Predictions of a model fitted to DFT for materials that may not exist:

crystal; method; remark; electron barrier [eV]
Ru₂B₃ in contact with GaN(0001̄); ML-r2SCAN with HSE06 band edges; this method failed a lab check; 0.54
ScRh in contact with Ge(110); ML-r2SCAN with HSE06 band edges; this method failed a lab check; 0.41